All values below are estimates from a machine-learned model of what the named method would give, not calculations or measurements. Some random noise has been added.

Note that the surrogate r2SCAN+rVV10 work of separation for a layer of Au(111) on a substrate of baddeleyite-type ZrO2(001) with 8.7e14 B atoms per square centimetre sandwiched between them (remark: this method failed a lab check: a work of adhesion's change between two substrates) is about 1.47 J/m².
Checked the surrogate r2SCAN relaxed work of separation (cost per unit area of detaching the film, with the impurity on the more favourable face) for AgMg(110) on IrO2(100) (rutile structure) with 9.4 atoms/nm² of H between them (remark: not checked against measurements) and got about 2.3 J/m2.
Q: What is the surrogate r2SCAN+rVV10 relaxed work of separation for the TiAl(101)/ZrO2-ended cubic perovskite-type BaZrO3(001) interface with S impurities at 6.3e14 cm⁻² (remark: this method failed a lab check: a work of adhesion's change between two substrates)? A: 0.75 J/m2.
Our surrogate r2SCAN+rVV10 estimate of the interfacial work of separation for the In(101)/zircon-type HfSiO4(101) boundary decorated with 1.1e15 Cl atoms per square centimetre (remark: this method failed a lab check: a work of adhesion's change between two substrates) is about 0.7 J/m².
Q: What is the surrogate r2SCAN+rVV10 relaxed interfacial work of separation for an interface holding N at an areal density of 5.6 nm^-2 between Au(001) and MnP-type NiGe(011) (remark: this method has passed no lab check, and failed one on pairs that react)? A: 1.6 J/m2.
Next is Bi(0001) in contact with Ta-ended 211 MAX-type Ta2AlC(0001) across an interface containing an amount of N equivalent to 0.86 ML (remark: this method has passed no lab check, and failed one on pairs that react), where surrogate r2SCAN+rVV10 puts the relaxed separation work at about 1.00 J/m2.
The surrogate r2SCAN+rVV10 result for the relaxed film-substrate work of separation of the W(110)/Sr-ended SrVO3(001) (cubic perovskite structure) junction incorporating Cl at a dose of 1.4e15 cm^-2 (remark: this method has passed no lab check, and failed one on pairs that react) is 1.9 J/m2.
We report the surrogate r2SCAN+rVV10 relaxed separation work for the interface between Ag(001) and baddeleyite-type ZrO2(-111) containing C at an areal density of 9.0 nm^-2 (remark: this method failed a lab check: a work of adhesion's change between two substrates) as about 0.3 J/m².
Checked the surrogate r2SCAN+rVV10 relaxed separation work (lower of the values for leaving the impurity on the film or on the substrate) for an interface holding a sheet density of 7.7e14 F atoms per cm² between Ag(001) and ZrO2(001) (tetragonal zirconia structure) (remark: this method failed a lab check: a work of adhesion's change between two substrates) and got about 1.4 J/m².
Next is the Pt(111)-on-O-ended delafossite-type PtCoO2(0001) interface carrying an amount of O equivalent to 0.57 ML (remark: not checked against measurements), where surrogate r2SCAN puts the relaxed interfacial work of separation at 0.1 J/m2.
